Learned estimates of DFT results for real and hypothetical materials (not simulated directly).

When the (130) orthorhombic Cu9NiSb3Te surface (space group #63) is calculated with ML-r²SCAN, the work function is 4.57 eV.
We ran ML-r²SCAN on the (102) tetragonal TbZn2Al2 surface (space group #139) and found that its work function is 3.94 eV.
When the (10-10) surface of Mg3NiAl9Si5 (space group P-62m) is calculated with ML-r²SCAN, the work function is 3.92 eV.
We ran ML-r²SCAN+rVV10 on the (110) monoclinic LaRhCuZn surface (space group #10) and found that its work function is 3.36 eV.